Machine-learning estimates for materials that may not exist

With ML-GGA-PBEsol, we obtain for Ce$_{7}$Nb$_{10}$Mo$_{4}$Pt$_{3}$ (No. 166) a room-temperature resistivity of 102 μΩ-cm. With ML-GGA-PBEsol, we obtain for Fe$_{8}$CoCu (No. 2) a room-temperature resistivity of 8.0 μΩ-cm. Calculations on Th$_{2}$BeC (No. 63) with ML-r2SCAN meta-GGA yield a room-temperature resistivity of 61 μΩ-cm. With ML-r2SCAN meta-GGA, we obtain for Ca3Co2Ga3 (C2/m) a room-temperature resistivity of 50 μΩ-cm. Calculations on Sc$_{9}$Al (No. 187) with ML-r2SCAN meta-GGA yield a room-temperature resistivity of 87 μΩ-cm. With ML-PBEsol+SOC, we obtain for Si$_{3}$NiBIr$_{4}$ (No. 164) a room-temperature resistivity of 22.8 μΩ-cm. Calculations on NiCu$_{3}$ (No. 65) with ML-r2SCAN meta-GGA yield a room-temperature resistivity of 2.60 μΩ-cm. With ML-PBEsol+SOC, we obtain for MnSc$_{3}$S$_{6}$ (No. 146) a room-temperature resistivity of 129 μΩ-cm. Calculations on Rb2Bi3 (Fmmm) with ML-PBEsol+SOC yield a room-temperature resistivity of 89 μΩ-cm. With ML-r2SCAN meta-GGA, we obtain for Zr$_{2}$C (dizirconium carbide) (No. 58) a room-temperature resistivity of 33.5 μΩ-cm. Calculations on CaGa$_{2}$Si$_{2}$ (No. 139) with ML-r2SCAN meta-GGA yield a room-temperature resistivity of 22.7 μΩ-cm. With ML-PBEsol+SOC, we obtain for WRh$_{3}$ (No. 187) a room-temperature resistivity of 17.9 μΩ-cm.